Estimates from a network trained on simulations for known or invented materials.

tetragonal CPdAuTi [#119] by ML-DFT (r2SCAN) → imaginary part of the interband dielectric function at 3 eV 16.8
monoclinic Pd8Au2Al [#12] by ML-DFT (r2SCAN) → CIELAB lightness L* 83.5
orthorhombic Al3In21Ga7BN32 [#35] by ML-DFT (r2SCAN) → energy harvesting figure of merit in the optimum orientation 4.82 GPa
triclinic Co5V2O10 [#2] by ML-r²SCAN+U+rVV10 → magnetic moment 0.001 Bohr magnetons per atom